# Surrogate-model predictions (not calculations)

## Cs3Ca2MgCl9 in P31m, No. 157
ML-r2SCAN+rVV10 results
remark: without LO-TO splitting
top zone-centre optical mode: 331 1/cm

## Gd4W5I2O20 in P-1, No. 2
ML-r2SCANh results
remark: without LO-TO splitting
top zone-centre optical mode: 992 1/cm

## Li2BeGeS4 in Pna21
ML-r²SCAN results
remark: without LO-TO splitting
top zone-centre optical mode: 544 1/cm

## C8H8NO9Pr in P-1
ML-r2SCAN+rVV10 results
remark: without LO-TO splitting
top zone-centre optical mode: 3717 1/cm